Surrogate-model predictions

At the ML-predicted r²SCAN+rVV10 level, rhombohedral RbSmSe2(0001) with a trigonal CaMg2As2(0001) overlayer shows a work of separation of 0.26 J/m². According to ML-predicted r²SCAN+rVV10, fcc copper(110) with a rock-salt protactinium nitride (111) overlayer has a work of separation of 3.25 J/m². At the ML-predicted r²SCAN+rVV10 level, I41md NbP(001) on I41/a CaWO4(112) (remark: this method failed a lab check: work of separation) shows a work of separation of 1.57 J/m². At the ML-predicted r²SCAN+rVV10 level, orthorhombic barium magnesium fluoride (010) with a cubic hafnium carbide (100) overlayer (remark: this method failed a lab check: work of separation) shows a work of separation of 0.62 J/m².